Output of a DFT surrogate for known or invented materials (not calculations).

[ML-r2SCAN+rVV10] ScCo3Sb4 [P2/c]: maximum plasma frequency = 3.42 eV